Rough figures, taken from calculations and perturbed at random

C on N's site next to F on N's site in wurtzite GaN was studied in approximate HSE06, where its binding energy of the complex formed via C_N(-1) + F_N(0) → C_N–F_N(-1) equals 0.66 eV.
Within approximate r2SCAN, migration of interstitial F in Ge in Fd-3m (diamond-cubic, charge -1) is found to have an activation energy for migration (in all three dimensions) of 0.9 eV.
The La_Hf-La_Hf pair in monoclinic HfO2 was studied in approximate HSE06 (remark: the host may rearrange around La_Hf–La_Hf(0)), where its charge-neutral pair binding energy equals 1.2 eV.
Within approximate HSE06, the V_Si defect as a nearest neighbour of a single O atom replacing N in β-Si3N4 (remark: the host may rearrange around O_N–v_Si(0); O_N–v_Si can rearrange into a lower defect; the host may rearrange around O_N(0); v_Si can rearrange into a lower defect) is found to have a E_B (neutral) of 5.71 eV.
A B_C substitution paired with an extra, interstitial O atom in 4H-SiC in P63mc was studied in approximate HSE06, where its transition level above valence band (+1/-1) equals 1.77 eV.
Within approximate HSE06, Sc(Zr) diffusing via V(Zr) in the -5 charge state in ZrO2 in P21/c (monoclinic) (remark: The guest and the vacancy have formal charges of one sign, so they may repel, and be kept together only by the definition) is found to have a diffusion barrier (along [0 0 1]) of 1.73 eV.
Zn interstitial with charge +2 in GeO2 (rutile) was studied in approximate r2SCAN, where its rate-limiting migration barrier (along [0 0 1]) equals 0.08 eV.
Within approximate HSE06, a Se_Si substitution beside Ge replacing a Si atom in silicon is found to have a binding energy (positive if they attract) (Ge_Si(0) + Se_Si(+2) → Ge_Si–Se_Si(+2)) of -0.01 eV.
Within approximate HSE06, the Ga_Si-Zr_Si pair in alpha-quartz SiO2 is found to have a ε(0/-1) − E_V of 1.67 eV.
Within approximate HSE06, interstitial Pd carrying total charge 0 in Al2O3 in R-3c (corundum) is found to have a diffusion barrier (within the (0 0 1) plane) of 1.38 eV.
Interstitially diffusing P in the +1 charge state in zinc-blende ZnTe was studied in approximate r2SCAN, where its hopping barrier for long-range diffusion (in all three dimensions) equals 1.07 eV.
Within approximate HSE06, beryllium at a gallium site next to lithium substituting for gallium in β-Ga2O3 in C2/m is found to have a defect-pair binding energy for Be_Ga(-1) + Li_Ga(0) → Be_Ga–Li_Ga(-1) of 0.38 eV.
Within approximate r2SCAN, interstitial Cl in the -1 charge state in MgO (rock-salt) is found to have an activation energy for migration (in all three dimensions) of 0.99 eV.
O atom at an interstitial site in TiSi2 (C54) was studied in approximate r2SCAN, where its migration enthalpy (along [1 0 0]) equals 0.69 eV.
Within approximate HSE06, a nearest-neighbor pair of a vacancy on the N site and C substituting for N in bulk hexagonal BN (remark: C_N–v_N(-1) has rearranged away from the named sites) is found to have an energy lowering upon pairing, C_N(-1) + v_N(0) → C_N–v_N(-1) of 0.82 eV.
Within approximate HSE06, the O vacancy paired with the O vacancy in cubic Y2O3 in Ia-3 is found to have a ε(+4/+3) referenced to the valence band edge of 1.99 eV.
The nearest-neighbour pair of Sc at a site normally held by Al and one Ca atom in place of a host Al atom in wurtzite AlN in P63mc was studied in approximate HSE06, where its binding energy with the Fermi level at mid-gap equals 0.05 eV.
Zinc substituting for gallium beside zinc in place of one gallium atom in zinc-blende GaAs was studied in approximate HSE06, where its energy released by the reaction Zn_Ga(-1) + Zn_Ga(-1) + h⁺ → Zn_Ga–Zn_Ga(-1) equals 0.41 eV.
Within approximate HSE06, Zr on La's site next to a vacancy of O in hexagonal La2O3 is found to have a thermodynamic +1/-2 level above the valence band of 5.12 eV.
A V_S vacancy paired with a vacant W site in 2H-WS2 in P63/mmc was studied in approximate HSE06, where its binding energy, neutral complex from neutral partners equals 2.29 eV.
The Ga_Zn substitutional defect adjacent to the Zn monovacancy in wurtzite ZnO was studied in approximate HSE06, where its binding energy (positive if they attract) (Ga_Zn(+1) + v_Zn(-1) → Ga_Zn–v_Zn(0)) equals 1.04 eV.
Ge migration by the interstitial mechanism in HfSiO4 in I41/amd (zircon-type, charge +4) was studied in approximate r2SCAN (remark: r2SCAN's barrier changed by +0.46 eV from the smaller supercell to the larger, so it may not be converged in the cell's size), where its long-range migration barrier (along [0 0 1]) equals 1.07 eV.
Within approximate HSE06, the Fe-on-Ti substitution immediately neighbouring the O vacancy in tetragonal SrTiO3 (remark: sensitive to the host's soft mode; the perfect host can distort, which the reference lacks) is found to have a binding energy (positive if they attract) (between neutral defects) of 3.22 eV.
Within approximate HSE06, a V_Zn vacancy beside the Zn vacancy in zinc-blende ZnSe in F-43m (remark: v_Zn–v_Zn(0) can rearrange into a lower defect; the host may rearrange around v_Zn–v_Zn(0); v_Zn–v_Zn can rearrange into a lower defect) is found to have a fixed-charge binding energy (q = 0) of 1.77 eV.